Estimates for ideal, clean interfaces

TbTe(100)/YNiBi(100) junction by ML-r²SCAN+rVV10 (remark: this method failed a lab check: work of separation) → work of interfacial separation 1.58 J/m²
Ti2AlC(0001)/TlBiTe2(0001) junction by ML-r²SCAN+rVV10 (remark: this method failed a lab check: work of separation) → work of interfacial separation 2.39 J/m²
InTe(111)/CuAlS2(110) junction by ML-r²SCAN+rVV10 (remark: this method failed a lab check: work of separation) → work of interfacial separation 0.61 J/m²
β-MoTe2(001)/Pb(110) junction by ML-r²SCAN+rVV10 → work of interfacial separation 0.56 J/m²
Cr3Si(111)/Re(0001) junction by ML-r²SCAN+rVV10 → work of interfacial separation 5.33 J/m²
hexagonal NbN(10-10)/FeSi(110) junction by ML-r²SCAN+rVV10 (remark: this method failed a lab check: work of separation) → work of interfacial separation 2.01 J/m²
FePd(101)/NbTe4(111) junction by ML-r²SCAN+rVV10 → work of interfacial separation 1.7 J/m²
Pd7Se4(110)/Ti8C5(0001) junction by ML-r²SCAN+rVV10 → work of interfacial separation 4.3 J/m²